Surrogate-model predictions

Within ML-estimated r²SCAN+rVV10, the trigonal BaMg2As2(0001)/rhombohedral Bi2Te3(0001) interface is found to have a work per unit area to separate the interface into two free surfaces of 0.5 J/m2.
Within ML-estimated r²SCAN+rVV10, the tetragonal Ti4O5(101)/tetragonal W5Si3(110) interface is found to have a work per unit area to separate the interface into two free surfaces of 3.8 J/m2.
Fm-3m Rh2P(100) on Pnma Ni2Si(100) was studied in ML-estimated r²SCAN+rVV10, where its work per unit area to separate the interface into two free surfaces equals 4.4 J/m2.
the cubic Ti2C(111)/orthorhombic BaI2(001) interface was studied in ML-estimated r²SCAN+rVV10 (remark: this method failed a lab check: work of separation), where its work per unit area to separate the interface into two free surfaces equals 1.1 J/m2.